amorphous Hf79Ti13Sc8 oxide was studied in ML-r2SCAN+rVV10 (remark: a learned potential made the glass), where its Young's modulus equals 147 GPa.
amorphous Ge-Se-S (31 at.% Se and 16 at.% S, balance Ge) was studied in ML-r2SCAN+rVV10 (remark: a learned potential made the glass), where its Young's modulus equals 35 GPa.
Within ML-DFT-r2SCAN, amorphous Ni-Si-Mg (33 at.% Si and 16 at.% Mg, balance Ni) (remark: a learned potential made the glass; the modulus is about 15% above a fully relaxed glass's) is found to have a Young's modulus of 124 GPa.
Within ML-r2SCAN+rVV10, amorphous niobium lanthanum oxide (Nb0.87La0.13O2.37) (remark: a learned potential made the glass) is found to have a Young's modulus of 67 GPa.
amorphous Sb-Si (14 at.% Si, balance Sb) was studied in ML-r2SCAN+rVV10 (remark: a learned potential made the glass), where its Young's modulus equals 33 GPa.
amorphous Ga23S77 was studied in ML-r2SCAN+rVV10 (remark: a learned potential made the glass), where its Young's modulus equals 19 GPa.
Within ML-r2SCAN+rVV10, amorphous Mo77Ta23 oxide (remark: a learned potential made the glass) is found to have a Young's modulus of 48 GPa.
amorphous HfMgLaON (30.2 at.% Hf, 4.8 at.% Mg, 1.8 at.% La, 53.7 at.% O and 9.5 at.% N) was studied in ML-r2SCAN+rVV10 (remark: a learned potential made the glass), where its Young's modulus equals 147 GPa.